Surrogate-model predictions

* R-3m Sb2Te3(0001) on Fd-3m MgAl2O4(111): ML-predicted r2SCAN+rVV10 interfacial work of separation 0.9 J/m^2
* F-43m InP(110) on I-42d AgInS2(101): ML-predicted r2SCAN+rVV10 interfacial work of separation 0.8 J/m^2
* Hf₅Ge₃(10-10) [P6₃/mcm] on La₂Si₂O₇(011) [P2₁/c]: ML-predicted r2SCAN+rVV10 (remark: this method failed a lab check: work of separation) interfacial work of separation 1.59 J/m^2
* Al(110) [Fm-3m] on MoTe₂(0001) [P6₃/mmc]: ML-predicted r2SCAN+rVV10 (remark: this method failed a lab check: work of separation) interfacial work of separation 0.45 J/m^2
* P-3m1 BaMg2As2(0001) on Pnma Bi2S3(100): ML-predicted r2SCAN+rVV10 interfacial work of separation 0.49 J/m^2
* Ba₃As₁₄(010) [P2₁/c] on CdS(110) [F-43m]: ML-predicted r2SCAN+rVV10 interfacial work of separation 0.43 J/m^2
* P4/mmm TaRu(101) on Fd-3m PrMg2(100): ML-predicted r2SCAN+rVV10 interfacial work of separation 2.86 J/m^2
* CoGa(111) [Pm-3m] on Cu₃Al(021) [Pmmn]: ML-predicted r2SCAN+rVV10 interfacial work of separation 3.35 J/m^2